Ti8Al4B3N5 (Pmm2) by ML-DFT (r2SCAN) -> reflectance (550 nm) 51 %
Mg7Sn(20-23) surface (P-6m2) by ML-DFT (r2SCAN) -> tensile surface stress averaged over directions 1.0 N/m
Sr2La2O5 (Cmce) by ML-hybrid DFT (HSE06) -> estimated band gap with spin-orbit coupling 4.9 eV
CrPd2Au2 (P-3m1) by ML-DFT (r2SCAN) -> Young's modulus 98 GPa
Pt8InAl2 (C2/m) by ML-DFT (r2SCAN) -> colour CIELAB (L*) 82
B2AlO3N (I4mm), at T = 300 K by ML-DFT (r2SCAN) -> heat capacity weighted anharmonic linewidth percent of frequency 1.3
Mg3Fe2Te5 (I-4m2) by ML-r2SCAN+rVV10 -> electron mass (in the ab plane) 6 m_e
TaNbCo7Pt4Rh (I4/mmm) by ML-DFT (r2SCAN) -> size of the spin polarisation at Fermi level 33 %
C8H5BrF3N3 (C2) by ML-r2SCAN+rVV10 shifted to the HSE06 gap -> birefringence at long wavelengths 0.4
Bi3Se4 (R-3m), (10-14) surface by ML-r2SCAN+rVV10 -> tensile surface stress averaged over directions 0.7 N/m
manganese hexafluorozirconate (C2) by ML-r2SCAN shifted to the HSE06 gap -> refractive index at 589 nm (along c) 1.5
Ba6Sc4Nb2Sn5Pd (P2/m) by ML-DFT (r2SCAN) -> Debye temperature 196 K
Li4In7Sb7O31 (P3) by ML-DFT (r2SCAN) -> highest phonon frequency 787 cm-1
YSP4 (P21/m), at 300 K by ML-DFT (r2SCAN) -> median lifetime (heat carriers) 16 ps
ordered Sc3Hf0.5Zr1.5 (R-3) by ML-DFT (r2SCAN) -> reflectance (450 nm) 55 %
Ti11Te4Se12 (Cm) by ML-DFT (r2SCAN) -> bulk over shear modulus 1.5